MgGe2O5 (space group P-1), Cd on O's site by ML-DFT-HSE06 (remark: further charges may be stable) => (0/-) charge transition level above the VBM 4.1 eV
Sc3Ag2Ga9 (space group Immm), (123) surface by ML-DFT-r2SCAN => specific surface energy 0.9 J m-2
(0 0 1)-oriented Ba3O5Zr surface (space group #5), from the bulk band edges by ML-DFT-r2SCAN => ionisation energy 2.9 eV
(0 0 1)-oriented CaO7P2Zn surface (space group #2), from the bulk band edges by ML-DFT-HSE06 => ionisation energy 9.0 eV
N12OP6Zn4 (space group #217), N-on-O antisite by ML-r2SCAN with HSE06 band edges (remark: further charges may be stable) => (0/-) charge transition level above the VBM 0.9 eV
Bi3Mg3Sc (space group #148), Mg-on-Sc antisite by ML-r2SCAN+rVV10 with HSE06 band edges (remark: further charges may be stable) => (0/-) charge transition level above the VBM 0.0 eV
TiN(001) on Sc2O3(110) (bixbyite structure) by ML-r2SCAN+rVV10 with HSE06 band edges => Schottky barrier Φ_n 1.5 eV
Ba3CaSc5Ge5 (space group P3m1), (20-21) surface by ML-DFT-r2SCAN => electron work function 2.7 eV